# ML estimates for known or invented materials

Task: estimate the ML-r²SCAN+rVV10 result for TiSeO3F2 (P21/c).
Answer: energy separation between the two highest valence bands 0.002 eV